Rough figures, taken from calculations and perturbed at random

{"formula": "monoclinic ZrO2", "case": "Hf on the Zr sublattice paired with the Si_Zr substitutional defect at nearest-neighbour distance", "xc": "approximate HSE06", "remark": "some electrons of Hf_Zr–Si_Zr(-2) may be the host's own; some electrons of Si_Zr(-2) may be the host's own", "stabilization energy of the pair in Hf_Zr(0) + Si_Zr(-2) → Hf_Zr–Si_Zr(-2) [eV]": 0.08}
{"formula": "diamond cubic Si", "case": "one Co atom in an interstitial position in the first coordination shell of one Sn atom in place of a host Si atom", "xc": "approximate HSE06", "binding energy with the Fermi level at the conduction band's bottom [eV]": -0.01}
{"formula": "monoclinic HfO2", "case": "first-neighbour pair formed by substitutional Y on the Hf site and a single Ca atom replacing Hf", "xc": "approximate HSE06", "remark": "the host may rearrange around Ca_Hf–Y_Hf(-1); the host may rearrange around Ca_Hf(0)", "binding energy (attraction positive) for Ca_Hf(0) + Y_Hf(-1) → Ca_Hf–Y_Hf(-1) [eV]": 0.75}
{"formula": "wurtzite GaN", "sg": "P63mc", "case": "Ca substituting for Ga paired with an extra, interstitial F atom", "xc": "approximate HSE06", "remark": "Ca_Ga–F_i can rearrange into a lower defect; F_i can rearrange into a lower defect", "binding energy (positive if they attract) (Ca_Ga(-1) + F_i(0) → Ca_Ga–F_i(-1)) [eV]": 0.6}
{"formula": "HfZrO4", "sg": "Pc", "case": "substitutional lanthanum on the zirconium sublattice paired with an Y_Hf substitution, an ordered alloy", "xc": "approximate HSE06", "remark": "the host may rearrange around La_Zr–Y_Hf(+2); the host may rearrange around La_Zr(+2); the host may rearrange around Y_Hf(+1)", "binding energy at E_F = the host's own trapped hole's level [eV]": 0.69}
{"formula": "cubic diamond (C)", "case": "Mg occupying one C site in the first coordination shell of B occupying one C site", "xc": "approximate HSE06", "fixed-charge binding energy (q = -2) [eV]": -0.94}
{"formula": "4H-SiC", "case": "S on C's site next to interstitial O", "xc": "approximate HSE06", "binding energy in the neutral charge state [eV]": 2.16}
{"formula": "bulk 2H-WSe2", "case": "complex of a vacancy left by a missing Se atom and a single Se vacancy at nearest-neighbour separation", "xc": "approximate HSE06", "binding energy with the Fermi level at the valence band's top [eV]": 0.74}
{"formula": "zinc-blende SiGe", "case": "complex of interstitial O and substitutional P on the Ge site at nearest-neighbour separation, an ordered alloy", "xc": "approximate HSE06", "binding energy (positive if they attract) (between neutral defects) [eV]": 0.59}
{"formula": "β-Si3N4", "sg": "P63/m", "case": "complex of substitutional P on the Si site and B on the Si sublattice at nearest-neighbour separation", "xc": "approximate HSE06", "equilibrium binding energy at the valence band's top [eV]": 0.4}
{"formula": "zinc-blende ZnSe", "case": "Cl_Se-V_Se pair", "xc": "approximate HSE06", "remark": "the host may rearrange around Cl_Se–v_Se(+1)", "binding energy associated with Cl_Se(+1) + v_Se(0) → Cl_Se–v_Se(+1) [eV]": 0.54}
{"formula": "crystalline InGaZnO4, with Ga and Zn ordered in rows", "case": "Al_Ga-Li_Zn complex", "xc": "approximate HSE06", "energy gain upon Al_Ga(0) + Li_Zn(0) → Al_Ga–Li_Zn(0) [eV]": -0.14}
{"formula": "β-Ga2O3", "case": "nearest-neighbour configuration of the O interstitial and one Zr atom in place of a host Ga atom", "xc": "approximate HSE06", "charge-conserving binding energy for Zr_Ga(+1) + O_i(-2) → Zr_Ga–O_i(-1) [eV]": 2.01}
{"formula": "hafnon, HfSiO4", "case": "N on O's site next to Ti on Hf's site", "xc": "approximate HSE06", "binding energy evaluated at mid-gap [eV]": 0.75}
{"formula": "zinc-blende GaP", "case": "N substituting for P as a nearest neighbour of Te occupying one P site", "xc": "approximate HSE06", "binding energy (positive if they attract) (between neutral defects) [eV]": 0.26}
{"formula": "α-Al2O3", "sg": "R-3c", "case": "Hf at a site normally held by Al immediately neighbouring C on the Al sublattice", "xc": "approximate HSE06", "remark": "C_Al–Hf_Al(-4) can rearrange into a lower defect; C_Al–Hf_Al(-4) has rearranged away from the named sites; the host may rearrange around C_Al–Hf_Al(-4); C_Al–Hf_Al(-4) may not be converged; the host may rearrange around C_Al(-3)", "association energy for C_Al(-3) + Hf_Al(-1) → C_Al–Hf_Al(-4) [eV]": 4.04}
{"formula": "wurtzite BeO", "case": "B_Be-V_Be complex", "xc": "approximate HSE06", "binding energy of the -3 complex [eV]": -0.03}
{"formula": "germanium", "case": "B on Ge's site next to Sn on Ge's site", "xc": "approximate HSE06", "complex binding energy with E_F at the conduction band's bottom [eV]": 0.19}
{"formula": "tetragonal SrTiO3", "sg": "I4/mcm", "case": "F_O-H_i pair", "xc": "approximate HSE06", "remark": "sensitive to the host's soft mode; the perfect host can distort, which the reference lacks", "fixed-charge binding energy (q = +2) [eV]": 0.31}